Wherever a method is named below, the value is a machine-learned estimate of what it would give, not a calculation or measurement. Some random noise has been added.

The ML-HSE06 defect-pair binding energy (all species neutral, positive for attraction) for the nearest-neighbour configuration of Cd at a site normally held by Ge and the Mg_Ge substitutional defect in SiGe is 0.75 eV.
ML-HSE06 | the defect in Ge (Fd-3m) made by adding an interstitial Zr atom to the As4V complex | trapping energy (energy released when the neutral cluster binds one more neutral interstitial) | 1.77 eV
The total neutral-cluster binding energy for the vacancy-dopant cluster BBi3V in Si (Fd-3m), according to ML-HSE06, is 5.8 eV.
The predicted stepwise interstitial binding energy for the vacancy-centred S4V cluster in Si with interstitial Ni attached (remark: all defects neutral), using ML-HSE06, is 0.60 eV.
Method: ML-HSE06; property: trapping energy (energy released when the neutral cluster binds one more neutral interstitial); structure: a single Pd interstitial bound to a complex of one vacancy and two Ga on adjoining lattice sites in Si; value: 3.2 eV.
System: one Au atom in an interstitial position added to a vacancy with two Be on neighbouring lattice sites in silicon; functional: ML-HSE06; trap binding energy (last interstitial only, all species neutral, positive if trapped): 5.0 eV.
Here the pair binding energy for Pt occupying one Si site next to the Nb_i defect in SiGe, ordered as zinc blende (the real alloy is random) (remark: all defects neutral) is given by ML-HSE06 as about 1.7 eV.
Applied to a single vacancy and the Sr-on-Si substitution side by side in Si (Fd-3m), ML-HSE06 gives the neutral-pair binding energy (positive when the pair is more stable than its separate neutral parts) as about 2.88 eV.
Evaluating the binding energy (drop in energy from two distant neutral defects to one neutral pair) for one Hf atom in place of a host Ge atom in the first coordination shell of a single Te atom replacing Ge in Ge (Fd-3m) with ML-HSE06 gives 1.4 eV.
The ML-HSE06 functional places the neutral-state binding energy for the As_Si substitutional defect immediately neighbouring the N interstitial in SiGe (F-43m) at 0.8 eV.
Within the ML-HSE06 approximation, the interstitial binding energy (relative to the existing neutral cluster and a distant neutral interstitial, positive if bound) for the vacancy-dopant cluster Mg3V in germanium with Mo at an interstitial site attached takes the value 2.1 eV.
If you need the defect binding energy (pair and separate parts all uncharged, positive means bound) for the Sc-on-Ge substitution and substitutional Ni on the Ge site on neighbouring sites in SiGe, ordered as zinc blende (the real alloy is random), ML-HSE06 gives about 1.18 eV.
The ML-HSE06 number for the pair binding energy (neutral charge states, negative if unbound) of Zr substituting for Si directly beside a single Na atom replacing Si in silicon is 2.74 eV.
The ML-HSE06 result for the neutral-pair binding energy (positive when the pair is more stable than its separate neutral parts) of W on a host lattice site directly beside Li at a site normally held by Ge in Ge (Fd-3m) is about 1.90 eV.
Note that the ML-HSE06 neutral-interstitial binding energy for the Mo_i defect trapped by a vacancy whose nearest neighbours include three Be in Si (Fd-3m) is about 2.30 eV.
The short answer is that the ML-HSE06 complex binding energy (sum of the two neutral formation energies minus that of the neutral pair) for the Ni interstitial with the Te_Ge substitutional defect as its nearest neighbour in Ge (Fd-3m) is 0.5 eV.
The ML-HSE06 neutral-state binding energy for an extra Hf atom between lattice sites directly beside an interstitial Zr atom in Ge (Fd-3m) is 1.6 eV.
Result for silicon containing an interstitial S atom attached to a single Be2V defect, ML-HSE06 level, sequential binding energy (energy with which the preformed neutral cluster holds one further neutral interstitial): about 6.0 eV.
